Estimated by a model fitted to DFT

compound, symmetry, system, method, result
CaF2, Fm-3m, "vanadium migration by the interstitial mechanism, fluorite-type, charge 0", surrogate HSE06, migration barrier 1.37 eV
Y2O3, Ia-3, "migration of interstitial S, bixbyite, charge +2", estimated r2SCAN, hopping barrier for long-range diffusion 1.65 eV
cubic Sc2O3, Ia-3, extra Li atom between lattice sites paired with a single O vacancy at nearest-neighbour distance, ML-estimated HSE06, "complex binding energy, v_O(-1) + Li_i(+1) → v_O–Li_i(0) 1.2 eV"
α-quartz SiO2, -, "mobile interstitial Sc, q = +3", ML-estimated HSE06, migration barrier 0.46 eV